Approximate values from a learned model for known or invented materials (not calculations)

formula  symmetry  theory  result
Ti-Nb-Ru compound TiNbRu  P2$_{1}$/c  ML-r2SCAN  hydrostatic bulk modulus 204 GPa
CaHfV2O8  P21/m  ML-DD-r²SCANH with spin-orbit coupling  excess of the least direct gap over the band gap by DD-r2SCANH 0.029 eV
V$_{2}$Pt$_{4}$Y$_{3}$C$_{3}$ (vanadium platinum yttrium carbide)  C2/c  ML-r2SCAN  mean sound speed 2.90 km/s
CdGa$_{2}$GeN$_{4}$  Pmn2$_{1}$  ML-r²SCAN+rVV10 shifted to the HSE06 gap  estimated onset above band gap 0.103 eV